compound & space group & method & result \\
\hline
Au$_{2}$MgTiTe$_{4}$ & #121 & ML-HSE & electronic polarisability 43.7 Å³ per formula unit \\
Sc$_{3}$Pd$_{2}$Sn & #123 & ML-r²SCAN & volume 19.5 Å³/atom \\
KCdVO$_{4}$ & #63 & ML-r²SCAN & reflectance below the gap 0.092 \\
Ca4As2Se & Fd-3m & ML-r2SCAN+rVV10 & vibrational free energy (100 K) 23.9 meV/atom \\